| formula | space group | method | remark | result |
|---|---|---|---|---|
| Y<sub>2</sub>In<sub>3</sub>C<sub>4</sub> | P6<sub>3</sub>/mmc, no. 194 | ML-r2SCAN | - | formation energy from the elements -0.24 eV/atom |
| non-crystalline Al-Hf-O-N (cation ratio Al:Hf = 55:45, N/(N+O) = 0.5) | - | ML-r2SCAN+rVV10 | a learned potential made the glass | Young modulus 172 GPa |
| non-crystalline LaGaNbO<sub>x</sub> (La:Ga:Nb = 58:23:19) | - | ML-r2SCAN | a learned potential made the glass | static dielectric constant ε<sub>0</sub> 21.9 |
| La3Si | Pnma | ML-r2SCAN | - | formation energy from the elements -0.44 eV/atom |